Values estimated by a neural network for known or invented materials:

Q: What does ML-DFT-LDA give for the (1 3 1) monoclinic Pd₈CuAg₂ surface (C2/m, monoclinic)?
A: The γ_surf is 1.7 J m⁻².

Q: What does ML-r²SCAN+U give for Na3CoMnO5 (C2/m)?
A: The me* is 3 m_0.

Task: estimate the ML-r²SCAN+rVV10 result for the (1 2 1) orthorhombic Na₁₅Li₅Ta₈S₁₆Br₃₆ surface (Immm, orthorhombic).
Answer: γ_surf 0.2 J m⁻²

Q: What does ML-HSEsol give for monoclinic Ag₁₆In₁₅FeSe₁₆S₁₆ (C2, monoclinic)?
A: The estimated bandgap energy is 1.2 eV.

Q: What does ML-DFT (r2SCAN) give for monoclinic ZrAg₂Hg₂Au (C2/m, monoclinic)?
A: The heat of formation is -0.2 eV atom⁻¹.

Q: What does ML-DFT (r2SCAN) give for the (1 0 0) tetragonal CaScSn₆ surface (P4/mmm, tetragonal)?
A: The work function is 4.0 eV.

Q: What does ML-DFT (r2SCAN) give for the gallium–hafnium anti-site defect pair in hexagonal Hf₃GaC₂ (P6₃/mmc, hexagonal) (charge: 0)?
A: The formation energy of a pair of neighbouring anti-site defects is 5.2 eV.

Task: estimate the ML-hybrid DFT (HSE06) result for C at the Ge position (C(Ge)) in tetragonal zinc germanium diarsenide (ZnGeAs₂) (I4̄2d, tetragonal) (remark: further charges may be stable).
Answer: acceptor ionization energy (0/1−) 0.9 eV

Q: What does an ML model of a learned potential give for amorphous Si55Ta27Y18 oxynitride with 23% N?
A: The dens. is 4.6 g/cm3.

Q: What does ML-DFT (r2SCAN) give for orthorhombic Zn₂InSbN₄ (Pmn2₁, orthorhombic)?
A: The electronic contribution to the dielectric constant from r2SCAN is 7.4.

Q: What does ML-r²SCAN+rVV10 give for a-Ag₅Sb₁₉Te₁₇Se₅₉ (at.%) (remark: a learned potential made the glass)?
A: The dens. is 5.3 g/cm3.

Q: What does ML-r²SCAN+rVV10 give for a-Ga₁₁Ge₂₆Te₆₃ (at.%) (remark: a learned potential made the glass)?
A: The ΔEf is 0.0 eV atom⁻¹.

Task: estimate the ML-r²SCAN+rVV10 result for MoFeP₂Se₆ (2L) (remark: this method failed a lab check).
Answer: energy per unit area required to separate the layers 0.28 J m⁻²

Q: What does ML-r²SCAN+rVV10 with HSE06 band edges give for orthorhombic CsCuO (010)/cubic HfO₂ (111), fit 2?
A: The valence band discontinuity ΔEv (positive if higher in CsCuO) is 4.5 eV.

Task: estimate the ML-DFT (r2SCAN) result for the (1 0 2) tetragonal Sr₂OTe surface (P4/nmm, tetragonal).
Answer: γ_surf 0.5 J m⁻²

Task: estimate the ML-r²SCAN+rVV10 result for orthorhombic YFeB (Cmcm, orthorhombic).
Answer: estimated bandgap energy 0.0 eV

Q: What does ML-DFT (r2SCAN) give for amorphous As54Mg46 oxynitride with 39% N (remark: a learned potential made the glass)?
A: The formation energy E_f is -1.7 eV atom⁻¹.

Task: estimate the ML-r²SCAN with HSE06's shift result for a-Se₇₀Ga₂₀Ge₁₀ (remark: a learned potential made the glass; this method failed a lab check).
Answer: estimated Tauc gap energy ET 1.5 eV

Q: What does ML-DFT (r2SCAN) give for triclinic Ba₃Cu₂Sc₂O₅S₂ (P1, triclinic) (remark: without LO-TO splitting)?
A: The highest phonon wavenumber at q = 0 (without LO–TO splitting) is 654 cm^-1.

Task: estimate the ML-r²SCAN+U+rVV10 result for rhombohedral VMoF₆ (R3, rhombohedral).
Answer: compression modulus 34 GPa

Q: What does ML-r²SCAN+rVV10 give for monoclinic YTaO₄ (111̄) covered by tetragonal ZrH₂ (112) (remark: this method failed a lab check)?
A: The work per unit area to separate the interface into two free surfaces is 1.5 J m⁻².

Task: estimate the ML-DFT (r2SCAN) result for B in Al at 800 K.
Answer: segregation free energy at grain boundaries (ΔF_seg) -0.8 eV

Q: What does ML-DFT (r2SCAN) give for Ti2Ge3 (Immm)?
A: The compression modulus is 120 GPa.

Task: estimate the ML-DFT (r2SCAN) result for trigonal Dy₂Al₅As₄ (P3̄m1, trigonal).
Answer: free-carrier plasma frequency 3.6 eV